Properties predicted by machine learning for possibly hypothetical materials.

ML-r²SCAN+SOC gives orthorhombic Cs$_{2}$Al$_{2}$O(OH)$_{6}$ (space group #41) a spin splitting of the valence band of 0.14 meV.
ML-r²SCAN+SOC gives AgZn2GaS4 (space group Pmn21) a spin splitting of the valence band of 0.01 meV.
ML-r²SCAN+SOC predicts that orthorhombic SrO$_{3}$S$_{6}$ (space group #36) has a spin splitting of the valence band of 0.08 meV.
ML-r²SCAN+SOC predicts that C3H12NNaO8As2 (space group P-1) has a spin splitting of the valence band of 0.00 meV.
ML-r²SCAN+SOC gives monoclinic Na$_{2}$SnCl$_{6}$ (space group #14) a spin splitting of the valence band of 0.00 meV.
ML-r²SCAN+SOC predicts that triclinic C$_{9}$H$_{11}$NO$_{6}$S (space group #2) has a spin splitting of the valence band of 0.00 meV.
ML-r²SCAN+SOC gives orthorhombic CaAl$_{2}$Ge$_{2}$O$_{8}$ (space group #35) a spin splitting of the valence band of 0.02 meV.
ML-r²SCAN+SOC gives trigonal YGeBO$_{5}$ (space group #152) a spin splitting of the valence band of 0.11 meV.